Crystal & Symmetry & Theory & Predicted E_gap [eV] \\
\hline
NpB12H12 & P1 & ML-DFT-HSE06 & 1.43 \\